Estimates, from a fitted model

Recall that the ML-estimated Debye temperature Θ_D of PtSb1.04Sn0.96 is 250 kelvin.
Recall that the ML-estimated Debye temperature Θ_D of MgMo is 350 kelvin.
Recall that the ML-estimated Debye temperature Θ_D of Cu2EuSb is 210 kelvin.
Recall that the ML-estimated Debye temperature Θ_D of ErCaMn4 is 300 kelvin.
Recall that the ML-estimated Debye temperature Θ_D of Ni7Ta3 is 410 kelvin.
Recall that the ML-estimated Debye temperature Θ_D of CaKSb (P-62m, hexagonal) is 240 kelvin.
Recall that the ML-estimated Debye temperature Θ_D of B8Co3Nb7 is 640 kelvin.
Recall that the ML-estimated Debye temperature Θ_D of BiK is 130 kelvin.